Estimates for ideal, clean interfaces

formula	theory	remark	work of separation [J/m²]
Hf5Ge3(10-10)/LiO(10-10)	ML-r2SCAN+rVV10	this method failed a lab check: work of separation	5.64
Mo3Te4(01-12)/Ta5Ge3(110)	ML-r2SCAN+rVV10	-	1.77